Calculated results with some random noise added

La on the Hf sublattice adjacent to the O vacancy in monoclinic HfO2 was studied in approximate HSE06, where its pair binding energy at total charge +2 equals 0.66 eV.